# ML estimates for possibly hypothetical materials

With ML-r2SCAN+rVV10, we obtain for glassy HfNbON (19.4 at.% Hf, 15.9 at.% Nb, 36.9 at.% O and 27.8 at.% N) (remark: a learned potential made the glass) a formation energy per atom of -2.51 eV/atom. With ML-r²SCAN, we obtain for Li2CdSiO4 in Pmn2_1, orthorhombic a conduction-band effective mass of 0.47 mₑ. Calculations on the ScTaO4(110)/CuAlS2(110) interface with ML-r2SCAN+rVV10 with HSE06 band edges yield a valence band step from the substrate to the film of -3.04 eV. With ML-HSE, we obtain for CsNdW2O8 in C2/c, monoclinic (remark: 4f levels left out) an estimated E_gap of 5.20 eV. Calculations on an In0.4375Al0.4375Ga0.125As0.25P0.75/InPSb (Sb content 37.5%) heterostructure grown on InP(001) with ML-HSE06+SOC (remark: this method failed a lab check) yield a valence band step from the second layer to the first layer of -0.81 eV. Calculations on Zn18Ga10Ni5Pt3 in P-3m1, trigonal with ML-r²SCAN yield an estimated E_gap of 0.00 eV. With ML-r2SCAN+rVV10, we obtain for Pt(111) deposited on CaPtF6(01-12) (remark: this method failed a lab check) a work of separation per unit area of 0.57 J/m². Calculations on paired Eu-on-W and W-on-Eu antisites in EuW2P2 in I4/mmm, tetragonal (charge: 0) with ML-r²SCAN yield a formation energy of a pair of neighbouring anti-site defects of 4.93 eV. With ML-r²SCAN, we obtain for Hg3SF3 in R-3, rhombohedral (T = 300 K) a κ_lat without phonon-isotope scattering of 0.73 W/(m·K). With ML-r2SCAN with HSE06's shift, we obtain for glassy Te-As-Si-Ge (23 at.% As, 10 at.% Si and 8 at.% Ge, balance Te) (remark: a learned potential made the glass; this method failed a lab check) an estimated Tauc band gap of 0.78 eV. Calculations on Ca2Sn5Te8 in P4/mmm, tetragonal with ML-r2SCAN+rVV10 yield an enthalpy of formation of -0.63 eV/atom. With ML-r²SCAN, we obtain for amorphous Ti34Fe24Si24Lu18 (remark: a learned potential made the glass; the modulus is about 15% above a fully relaxed glass's) a Young's modulus of elasticity of 111 GPa.